ML-r2SCAN+rVV10 gives Cmcm HfTe$_{5}$(010) grown on Fm$\bar{3}$m TaN(100) an interfacial contact potential of 1.47 eV.
ML-r2SCAN+rVV10 predicts that Fm$\bar{3}$m Au(100) grown on Pnma NiSi(001), fit 2 has an interfacial contact potential of 0.57 eV.
ML-r2SCAN+rVV10 gives Pnma PtGe(011) on I4/mcm Co2B(110) an interfacial contact potential of 0.15 eV.
ML-r2SCAN+rVV10 gives P4/nmm PaAs$_{2}$(001) grown on P$\bar{3}$m1 PtSe$_{2}$(0001) an interfacial contact potential of -0.36 eV.